Values estimated by a neural network (not calculations)

Zr2BeCPt (#160) by ML-PBEsol → ρ(300 K) 32.5 μΩ-cm
CuPu2S4 (Fd-3m) by ML-r2SCAN → ρ(300 K) 116 μΩ-cm
Y3Ni5 (#63) by ML-r2SCAN → ρ(300 K) 47 μΩ-cm
ScMgRhPd (#216) by ML-r2SCAN → ρ(300 K) 7.8 μΩ-cm